Machine-learning estimates, not calculations

a CrSb(10-10) (P63/mmc)/ThP(100) (Fm-3m) junction was studied in estimated r2SCAN+rVV10, where its work of separation equals 1.05 J/m². an Ir(100) (Fm-3m)/SiO2(101) (P43212) junction was studied in estimated r2SCAN+rVV10 (remark: this method failed a lab check: work of separation), where its work of separation equals 2.01 J/m². a Zr2InN(0001) (P63/mmc)/Nb3S4(11-20) (P63/m) junction was studied in estimated r2SCAN+rVV10, where its work of separation equals 2.83 J/m². a ZnAl2O4(100) (Fd-3m)/NdS2(010) (P21/c) junction was studied in estimated r2SCAN+rVV10, where its work of separation equals 1.84 J/m². Within estimated r2SCAN+rVV10, Ag(111) on Ga-ended Ti2GaC(0001) (211 MAX structure) (remark: this method has passed no lab check, and failed one on pairs that react) is found to have a work of separation of 2.14 J/m². Within estimated r2SCAN+rVV10, R-3c Ni3C(01-12) on P-3m1 BaMg2Bi2(10-11) (remark: this method failed a lab check: work of separation) is found to have a work of separation of 2.18 J/m². a TiRe(110) (Pm-3m)/Ta3B2(100) (P4/mbm) junction was studied in estimated r2SCAN+rVV10, where its work of separation equals 5.38 J/m². Within estimated r2SCAN+rVV10, a RhTe(10-10) (P63/mmc)/AlInAs2(001) (P-4m2) [zincblende (100)] junction (remark: this method failed a lab check: work of separation) is found to have a work of separation of 0.76 J/m². a BeAl2O4(101) (Pnma)/Sr2Sn(100) (Pnma) junction was studied in estimated r2SCAN+rVV10, where its work of separation equals 1.62 J/m². Within estimated r2SCAN+rVV10, a PtIn2(111) (Fm-3m)/InSe(0001) (R3m) junction (remark: this method failed a lab check: work of separation) is found to have a work of separation of 0.38 J/m². a NdZn(111) (Pm-3m)/C(111) (Fd-3m) junction was studied in estimated r2SCAN+rVV10 (remark: this method failed a lab check: work of separation), where its work of separation equals 3.81 J/m². a SrCN2(01-12) (R-3m)/Si2CN4(100) (Aea2) junction was studied in estimated r2SCAN+rVV10, where its work of separation equals 0.94 J/m². a Sn(110) (I41/amd)/TaN(11-20) (P-62m) junction was studied in estimated r2SCAN+rVV10, where its work of separation equals 1.2 J/m². Within estimated r2SCAN+rVV10, F-43m AgI(110) on I-42d ZnSnSb2(110) is found to have a work of separation of 0.69 J/m². a MgO(100) (Fm-3m)/Sb2TeSe2(0001) (R3m) junction was studied in estimated r2SCAN+rVV10, where its work of separation equals 0.32 J/m². a Ru(10-10) (P63/mmc)/Os(0001) (P63/mmc) junction was studied in estimated r2SCAN+rVV10, where its work of separation equals 6.01 J/m².